Surrogate-model predictions

Cu(111)/ThN(110) / surrogate r2SCAN+rVV10 / work of separation 2.3 J/m²
Al(111) in contact with Li₂SiO₃(100) (lithium metasilicate type) / surrogate r2SCAN+rVV10 (remark: this method failed a lab check: a work of adhesion's change between two substrates) / work of separation 0.5 J/m²
NdPdBi(100)/MgSb₂O₆(100) / surrogate r2SCAN+rVV10 / work of separation 2.2 J/m²
Na(110) on Ta2C(01−11) (anti-CdI2 structure) / surrogate r2SCAN+rVV10 (remark: this method has passed no lab check, and failed one on pairs that react) / work of separation 1.3 J/m²
CoGa(110)/MoO₃(100) / surrogate r2SCAN+rVV10 (remark: this method failed a lab check: work of separation) / work of separation 1 J/m²
cubic SrZrO₃(100)/KYS₂(10-14) / surrogate r2SCAN+rVV10 / work of separation 1.5 J/m²
Rh(110)/β-W(100) / surrogate r2SCAN+rVV10 / work of separation 5.9 J/m²
Pm-3m TiRe(111) on Pm-3n Nb3Au(100) / surrogate r2SCAN+rVV10 / work of separation 5.7 J/m²
Sc₂O₂S(0001)/SrGd₂O₄(100) / surrogate r2SCAN+rVV10 / work of separation 0.8 J/m²
Rh₂P(100)/Ca₂ZnN₂(001) / surrogate r2SCAN+rVV10 (remark: this method failed a lab check: work of separation) / work of separation 2 J/m²
Ni₂B(110)/LuPd(111) / surrogate r2SCAN+rVV10 / work of separation 3.8 J/m²
R-3m Ge4As2Te7(0001) on R-3m BaTiF6(10-10) / surrogate r2SCAN+rVV10 / work of separation 0.2 J/m²